Surrogate-model predictions

Q: What does surrogate r²SCAN+rVV10 give for CrB4(101) covered by Co2MnSi(110)?
A: The work of interfacial separation is 3.77 J/m^2.

Task: estimate the surrogate r²SCAN+rVV10 result for P-3m1 Ti2O(01-11) on P4/mmm TaRu(101).
Answer: work of interfacial separation 3.61 J/m^2

Task: estimate the surrogate r²SCAN+rVV10 result for Fe3Si(110) covered by PdTe(0001).
Answer: work of interfacial separation 2.48 J/m^2

Q: What does surrogate r²SCAN+rVV10 give for Cs2GeF6(111) covered by Cu3Sn(100) (remark: this method failed a lab check: work of separation)?
A: The work of interfacial separation is 0.25 J/m^2.

Task: estimate the surrogate r²SCAN+rVV10 result for AgGaSe2(110) covered by Pd(100) (remark: this method failed a lab check: work of separation).
Answer: work of interfacial separation 2.2 J/m^2

Q: What does surrogate r²SCAN+rVV10 give for Pm-3n V3Si(100) on I41/a CaWO4(101) (remark: this method failed a lab check: work of separation)?
A: The work of interfacial separation is 1.28 J/m^2.

Task: estimate the surrogate r²SCAN+rVV10 result for the Mo-terminated Mo2B(001)/Ca(111) interface (remark: this method has passed no lab check, and failed one on pairs that react).
Answer: work of separation (WoS) 2.26 J/m^2

Task: estimate the surrogate r²SCAN+rVV10 result for CaO(100) covered by Cd2GeAs4(001).
Answer: work of interfacial separation 0.41 J/m^2